Properties predicted by machine learning for real and hypothetical materials (not simulated directly).

Crystal & Symmetry & Method & ω$_p$ [eV] \\
\hline
Ti2Nb2Cu2GaAl & P-4m2 & ML-r²SCAN & 2.8 \\